amorphous Sb₄₀Ge₁₈Te₄₂ was studied in ML-r2SCAN+rVV10 (remark: a learned potential made the glass), where its ρ equals 5.83 g/cm³.